According to ML-r²SCAN+rVV10 and r²SCAN, monoclinic TeS₂ (space group P2₁) has an average longitudinal optical (LO) phonon energy of 23.0 meV. At the ML-r²SCAN level, monoclinic BiAlO₃ (space group P2₁/c) shows an average longitudinal optical (LO) phonon energy of 53.3 meV. According to ML-r²SCAN, orthorhombic SiCuLaSe₃ (space group Cmcm) has an average longitudinal optical (LO) phonon energy of 21.9 meV. According to ML-r²SCAN, Bi10Mo3O24 (space group C2) has an average longitudinal optical (LO) phonon energy of 42.9 meV.